# Output of a DFT surrogate for real and hypothetical materials (not calculations)

We ran ML-r2SCAN+rVV10 with HSE06 band edges on a La(001) coating on ZrO2(101) (tetragonal zirconia type) and found that its electron barrier height is 0.87 eV.

When CaY2PtO6 [P21/c] is calculated with ML-r²SCAN, the modulus of rigidity (G) is 61 GPa.

When antiperovskite Ti3AlN(110)/rocksaline MgMoN2(0001) is calculated with ML-r2SCAN+rVV10 with HSE06 band edges (remark: this method failed a lab check), the electron barrier height is 1.28 eV.

We ran ML-r2SCAN+rVV10 on C4H12N2S2Zn [C2/c] and found that its m_e* is 1.51 m0.

We ran ML-r2SCAN+rVV10 on cubic MgS(100) on top of cubic LiCl(100) (remark: this method failed a lab check) and found that its work of separation (WoS) is 0.46 J/m².

We ran ML-r2SCAN+rVV10 on BiSbOBr4 [C2] and found that its m_e* is 0.61 m0.

When the Yb/ZnO(0001) metal-semiconductor junction is calculated with ML-r²SCAN, the interface energy per unit area is -7.10 J/m².

We ran ML-r²SCAN on the Ni2Co3S8 (10-11) surface [P63mc] and found that its surface energy γ is 0.76 J/m².